Estimates, from a fitted model

For each compound: ML-estimated band-gap energy [eV]; ML-estimated volume per atom [Å³]; ML-estimated elastic modulus E [GPa]; ML-estimated bulk modulus [gigapascals]
Sr3Bi2TeO9, 2.56 15.2 120 107
ZnTb<sub>2</sub>Si<sub>2</sub>Te<sub>8</sub>, 0.96 31 46 35.1
Li<sub>0.7</sub>Na<sub>0.3</sub>Cl, 8.72 18.9 44 30.1
Cu0.7Mn0.3PbAsO4, 2.41 14.5 66 59
Gd<sub>2</sub>Mg<sub>0.9</sub>MnZn<sub>0.1</sub>O<sub>6</sub>, 2.64 11.2 210 169
P<sub>0.02</sub>V<sub>0.98</sub>SiO<sub>3</sub>, 2.56 10.1 210 157
CsPPb<sub>0.96</sub>Ge<sub>0.04</sub>S<sub>4</sub>, 2.59 28 25 17.1
Tb3CrGa3Ag3Se12, 1.36 24 58 52
Pb<sub>2</sub>VIO<sub>7</sub>, 2.93 15.6 54 49.7
K<sub>2</sub>Se<sub>0.05</sub>S<sub>0.95</sub>, 2.07 34 26 21.8
Ge<sub>0.1</sub>Pb<sub>0.9</sub>Se<sub>0.95</sub>S<sub>0.05</sub>, 0.27 28 63 49.5
Ca3InP2.4As0.6, 1.43 24 80 54
Sr<sub>5</sub>Ga<sub>2</sub>S<sub>8</sub>, 3.25 25 66 48.4
W<sub>0.75</sub>Te<sub>0.25</sub>O<sub>3</sub>, 3.00 12.7 160 74
Na<sub>3</sub>Co<sub>2</sub>Bi<sub>0.08</sub>Sb<sub>0.92</sub>O<sub>6</sub>, 2.18 11.2 130 111
K<sub>0.99</sub>Na<sub>0.01</sub>InW<sub>2</sub>O<sub>8</sub>, 4.55 17.6 47 34.2
TlGdS<sub>2</sub>, 2.19 26 63 46.8
NaInSe0.61S1.39, 2.74 22 63 45.4
Cr2Mo(PbO2)6, 2.42 16.2 55 43.0
Ni<sub>7</sub>GeO<sub>5</sub>I, 1.41 12.9 110 108
KAg2ErSe3, 1.81 25 51 42.7
FeTl<sub>2</sub>Li<sub>2</sub>NaO<sub>4</sub>, 2.13 14.6 59 51
Rb<sub>4</sub>SnP<sub>4</sub>Se<sub>12</sub>, 1.98 30 20 15.4
VBi<sub>3</sub>O<sub>7</sub> (No. 2), 2.30 15.0 80 62
Ag2MgGeS4, 2.73 22 48 58
InMg<sub>3</sub>S<sub>4</sub>Br, 3.28 22 56 39.4
Rb2NaFeCl6, 2.20 26 27 22.5
Te<sub>0.97</sub>Se<sub>0.03</sub>, 0.36 34 41 19.7
Mg<sub>0.3</sub>Ni<sub>0.7</sub>O, 3.89 9.2 250 181
CdIn<sub>0.75</sub>Cs<sub>0.25</sub>S<sub>2</sub>Br, 2.67 27 33 26.0
Ba<sub>2</sub>CdCu<sub>2</sub>S<sub>2</sub>O<sub>2</sub>, 2.24 18.4 90 69
Ga<sub>1.8</sub>Cu<sub>0.3</sub>Se<sub>2.7</sub>, 1.88 24 63 46.8